Rough figures, taken from calculations and perturbed at random

- diamond, Si-on-C substitution as a nearest neighbour of Sn substituting for C: approximate HSE06 (remark: Si_C–Sn_C(-2) may not be converged) binding energy of the complex formed via Si_C(0) + Sn_C(0) + 2 e⁻ → Si_C–Sn_C(-2) -1.34 eV
- polar orthorhombic HfO2, Sc_Hf-Zr_Hf complex: approximate HSE06 stabilization energy of the pair in Sc_Hf(0) + Zr_Hf(0) → Sc_Hf–Zr_Hf(0) -0.4 eV
- ZB InP, complex of substitutional cadmium on the indium sublattice and oxygen on the phosphorus site: approximate HSE06 energy released by the reaction Cd_In(-1) + O_P(+1) → Cd_In–O_P(0) 0.65 eV
- wurtzite AlN, O on N's site next to a vacancy of N: approximate HSE06 (remark: O_N–v_N(+4) may not be converged) thermodynamic +4/+2 level above the valence band 0.48 eV
- zircon, ZrSiO4, interstitial Ca atom [+2]: approximate HSE06 migration barrier (along [0 0 1]) 0.42 eV
- β-Si3N4, substitutional Ti on the Si sublattice beside a Mg_Si substitution: approximate HSE06 binding energy (positive if they attract) (Mg_Si(-2) + Ti_Si(0) → Mg_Si–Ti_Si(-2)) -0.06 eV
- wurtzite ZnO in P63mc, N occupying one O site next to F occupying one O site: approximate HSE06 (remark: F_O–N_O(+5) has rearranged away from the named sites; F_O–N_O(+5) may not be converged) transition level for +5/+1 relative to the VBM 0.4 eV
- wurtzite GaN, Sc_Ga-V_N complex: approximate HSE06 thermodynamic +2/+1 level above the valence band -0.04 eV